Properties predicted by machine learning for real and hypothetical materials (not simulated directly)

1. interface of In0.25Al0.75Sb with In0.375Al0.625Sb, coherently strained to (001)-oriented In0.5Ga0.5Sb: ML-HSE06+SOC (remark: this method failed a lab check) conduction band offset of In0.375Al0.625Sb with respect to In0.25Al0.75Sb -0.1 eV
2. CdGaSbS in R3m, Cd and Ga on each other's sites, charge: 0: ML-r²SCAN+rVV10 E_f (close antisite pair) 1.3 eV
3. HfSb(VO4)3 in R3c, #161: ML-r2SCAN meta-GGA electron band mass 2.5 m_e
4. SrAu2Ag2 in P4/nmm: ML-r²SCAN+rVV10 ħω_p 4.9 eV
5. Ag2Hg2SiSe2Te3 in C2, #5: ML-r2SCAN meta-GGA predicted band gap Eg 0.4 eV
6. PrPdTl in P-62m, #189: ML-DFT (PBEsol) modulus of elasticity in shear 28 GPa
7. La2Ni9Sb in Cmmm, #65: ML-r2SCAN meta-GGA modulus of elasticity in shear 58 GPa
8. HfO2/crystalline HfNiN2 interface: ML-r2SCAN meta-GGA (remark: a learned potential made the glass; this method failed a lab check) EWF 4.0 eV